| crystal | space group | theory | remark | result |
|---|---|---|---|---|
| TbPt2In | P6_3/mmc, No. 194 | ML-DFT (r2SCAN) | - | interband ε2 (2 eV) 11.8 |
| Li2SiTeO6 | Pnn2, No. 34 | ML-DFT (r2SCAN) | - | highest polar longitudinal frequency 996 cm-1 |
| Ga4Sb3Se | I-42m, No. 121 | ML-r2SCAN+rVV10 | - | width of hyperbolic range 0.000 eV |
| La3Mg6Re2Ir3W2 | Cm, No. 8 | ML-DFT (r2SCAN) | - | elastic constant (C44) 46.8 GPa |
| Ru4Ti | I4/m | ML-DFT (r2SCAN) | - | width of hyperbolic range 0.000 eV |
| amorphous As78Sr22 oxynitride with 30% N | - | ML-r2SCAN+rVV10 | a learned potential made the glass | mean bond length 2.142 Å |
| Sr3Co2Ge7 | Cmmm, No. 65 | ML-DFT (r2SCAN) | - | lowest plasmon 14.5 eV |
| ScMnO3 | Pnma, No. 62 | ML-hybrid DFT (HSE06) | - | refractive index 2.28 |